Within ML-hybrid DFT (HSE06), amorphous Ga16S84 (remark: a learned potential made the glass) is found to have a predicted electronic band gap ignoring tail states of 2.40 eV. Mn24Mg5GeSe30 (C2) was studied in ML-HSEsol, where its predicted Eg equals 1.61 eV. the SrSnO3–LaScO3 heterointerface grown on Ba0.5Sr0.5Hf0.75Sn0.25O3(001) was studied in an ML model of a dielectric-dependent hybrid+SOC (remark: this method failed a lab check), where its valence band offset (SrSnO3 relative to LaScO3) equals -0.59 eV. Within ML-r²SCAN on a learned potential's paths, Ru migration by the vacancy mechanism in La4TeIr4Ru6 (Pnma) (path: the easiest) is found to have a migration energy barrier of 2.02 eV. Within ML-r²SCAN+rVV10, amorphous Ge50In27Si12Zn11 oxide (remark: a learned potential made the glass) is found to have a density (d) of 4.84 g/cm³. monolayer SnO on AuAl2(111) was studied in ML-r²SCAN+rVV10 with HSE06 band edges (remark: this method failed a lab check), where its φBn equals 1.62 eV. K7Cs14Te2SeO6 (I4/mmm) was studied in ML-r²SCAN+rVV10, where its predicted Eg equals 0.00 eV. C11H9NO4 (Pm) was studied in ML-r²SCAN+rVV10, where its me* equals 5.9 m0. Within ML-r²SCAN+rVV10, a neutral missing Te atom (VTe) in ordered Mg0.2Zn0.8Te (I-4) (Te-rich limit) is found to have an energy of formation of 3.57 eV. Within an ML model of the study of adsorption in HSE06+D4 (starting from r²SCAN's structures), the (001) facet of PdRuSc2C (P4/mmm) is found to have a H adsorption energy (HSE06+D4) of -0.84 eV. Within ML-DFT (r2SCAN), Co4Mg3La (Cm) is found to have a formation energy of 0.08 eV atom⁻¹. Interstitial H in Ba3Tm2O6 (I4/mmm) was studied in an ML model of the study of a defect (r²SCAN, against HSE06's band edges) (remark: further charges may be stable), where its defect formation energy at mid-gap under the most favorable growth conditions equals 0.47 eV. amorphous 58.7Al2O3-41.3MgO (mol%) was studied in ML-DFT (r2SCAN) (remark: a learned potential made the glass), where its formation energy E_f equals -3.05 eV atom⁻¹. The Cu_Hf + Hf_Cu antisite pair in Cu3Hf2 (P4/nmm) (charge: 0) was studied in ML-DFT (r2SCAN), where its energy cost of swapping two nearby atoms equals 2.30 eV. Within ML-r²SCAN+rVV10, the (102) facet of Mg2BaAs2 (I4/mmm) is found to have an E_surf of 0.71 J m⁻². A neutral missing In atom (VIn) in InAu10Sr (Pmmm) (In-rich limit) was studied in ML-DFT (r2SCAN), where its energy of formation equals 0.78 eV. YAlAs2O8 (I-4m2) was studied in ML-DFT (r2SCAN), where its hole effective mass equals 2.90 m0. Ga(010) on Sc2O3(110) (bixbyite structure) was studied in ML-r²SCAN+rVV10 with HSE06 band edges, where its φBn equals 2.06 eV. Within ML-DFT (r2SCAN), WMo on an a-HfO2 substrate (remark: a learned potential made the glass) is found to have an unrelaxed W_sep of 2.76 J m⁻². Within ML-DFT (r2SCAN), amorphous Zn66Ge20Zr14 oxide (remark: a learned potential made the glass) is found to have a total dielectric constant (electronic + ionic) of 13.6. Within ML-DFT (r2SCAN), the (0001) facet of BaK2Se2 (P-3m1) is found to have an E_vac − E_VBM of 2.81 eV. the InxGa1−xSb (x = 0.5)–InAs heterointerface grown on GaP0.3125Sb0.6875(001) was studied in ML-HSE06+SOC (remark: this method failed a lab check), where its conduction band offset (InAs relative to In0.5Ga0.5Sb) equals -0.80 eV. InSbSe3 (P212121) was studied in ML-DFT (r2SCAN), where its predicted Eg equals 1.41 eV. Within ML-DFT (r2SCAN), a single gallium impurity atom in body-centered cubic Mo is found to have an impurity solution energy relative to its pure element of -0.22 eV.